Surrogate-model predictions

| formula | theory | remark | work of separation [J/m²] |
|---|---|---|---|
| P-6m2 MoP(10-11) on P63/mmc Co(10-10) | surrogate r2SCAN+rVV10 | - | 3.9 |
| film of Rh (100) on cubic LaAlO3 (100) | surrogate r2SCAN+rVV10 | this method failed a lab check: work of separation | 2.2 |
| film of rhombohedral MoS2 (0001) on 6H SiC (0001)A | surrogate r2SCAN+rVV10 | - | 1.1 |
| film of Th2N2Te (101) on KPrO2 (0001) | surrogate r2SCAN+rVV10 | - | 0.6 |
| Pb (111) on rock salt-type TiN (001) | surrogate r2SCAN+rVV10 | this method has passed no lab check, and failed one on pairs that react | 0.9 |
| film of SmRh (111) on TlAgTe (001) | surrogate r2SCAN+rVV10 | this method failed a lab check: work of separation | 2 |
| film of Nb6C5 (11-1) on W2C (010) | surrogate r2SCAN+rVV10 | - | 4.8 |
| film of PtSi (101) on Mg (0001) | surrogate r2SCAN+rVV10 | - | 2.5 |
| film of PaIr3 (100) on KH (100) | surrogate r2SCAN+rVV10 | this method failed a lab check: work of separation | 1.9 |
| film of GdGaO3 (001) on AlGaN2 (100) [wurtzite (11-20)] | surrogate r2SCAN+rVV10 | - | 2.6 |
| film of Au (100) on Ni3Sn4 (001) | surrogate r2SCAN+rVV10 | - | 2.3 |
| P63/mmc Ru(10-10) on P213 CoSi(100) | surrogate r2SCAN+rVV10 | - | 4.6 |
| film of Ni3B (010) on YCu5 (0001) | surrogate r2SCAN+rVV10 | - | 4.5 |
| film of NbAs (001) on Bi2SiO5 (100) | surrogate r2SCAN+rVV10 | this method failed a lab check: work of separation | 3.5 |
| film of TiAl (110) on fcc Co (100) | surrogate r2SCAN+rVV10 | - | 4.5 |
| film of ZrAl3 (001) on WSi2 (001) | surrogate r2SCAN+rVV10 | - | 3.1 |
| P63/mcm Hf5Ge3(10-10) on Pm-3m TbMg(110) | surrogate r2SCAN+rVV10 | - | 2.7 |
| film of Au (111) on monoclinic BiVO4 (11-1) | surrogate r2SCAN+rVV10 | this method failed a lab check: work of separation | 0.6 |
| film of NbPd3 (101) on cubic GaN (110) | surrogate r2SCAN+rVV10 | this method failed a lab check: work of separation | 4.1 |
| film of hexagonal La (0001) on HgIn (01-12) | surrogate r2SCAN+rVV10 | - | 2 |
| P6/mmm NdGa2(10-11) on Pm-3m CsPbBr3(110) | surrogate r2SCAN+rVV10 | this method failed a lab check: work of separation | 0.9 |
| film of La2BiO2 (103) on FeRh (110) | surrogate r2SCAN+rVV10 | - | 1.8 |
| Fm-3m Au(100) on F-43m InP(100) | surrogate r2SCAN+rVV10 | this method failed a lab check: work of separation | 2.1 |
| film of NbAu2 (10-10) on HfN (100) | surrogate r2SCAN+rVV10 | - | 2.8 |